# Neural-network predictions for known or invented materials (not simulated directly)

Ca5Au2/4H-SiC(0001) Schottky contact
functional: ML-r2SCAN with HSE06 band edges
remark: this method failed a lab check
n-type Schottky barrier height: 1.17 eV

ErH2/Si(111) Schottky contact
functional: ML-r2SCAN with HSE06 band edges
remark: this method failed a lab check; 4f levels left out
n-type Schottky barrier height: 0.22 eV

YCu2/InGaAs2(110) Schottky contact
functional: ML-r2SCAN with HSE06 band edges
remark: this method failed a lab check
n-type Schottky barrier height: -0.22 eV

ZrPt3 on c-BN(110)
functional: ML-r2SCAN with HSE06 band edges
remark: this method failed a lab check
n-type Schottky barrier height: 2.96 eV

TaB2/AlGaN2(10-10) Schottky contact
functional: ML-r2SCAN with HSE06 band edges
remark: this method failed a lab check
n-type Schottky barrier height: 1.49 eV

YZn12/H-terminated diamond(001) Schottky contact
functional: ML-r2SCAN with HSE06 band edges
remark: this method failed a lab check
n-type Schottky barrier height: 4.86 eV

Sc3CoC4/3C-SiC(001) Schottky contact
functional: ML-r2SCAN with HSE06 band edges
remark: this method failed a lab check
n-type Schottky barrier height: 0.27 eV

Hf2Si/BeTe(110) Schottky contact
functional: ML-r2SCAN with HSE06 band edges
remark: this method failed a lab check
n-type Schottky barrier height: 1.46 eV